Within an ML model of the study of adsorption in HSE06 (starting from r2SCAN's structures), the Zr₂CTe (1 1 0) surface in Cmce is found to have an E_ads of OH (HSE06) of -1.85 eV. Within ML-DFT-r2SCAN, amorphous V68La21Si11 oxide (remark: a learned potential made the glass) is found to have a formation energy of -2.76 eV atom⁻¹.